ML-r2SCAN gives Ru$_2$Tb$_2$O$_7$ pyrochlore a hole mass of 2.17 m_e. ML-r2SCAN predicts that Rb$_3$ScP$_2$O$_8$ (space group P$\bar{3}$m1) has a hole mass of 4.7 m_e.